Surrogate-model predictions for materials that may not exist (not calculations).

When SrHf7SnO16 [Cm] is calculated with ML-DFT (r2SCAN), the formation energy is -3.51 eV per atom. We ran ML-r2SCAN+U on Fe3BiO6 [R-3] and found that its formation energy is -1.55 eV per atom.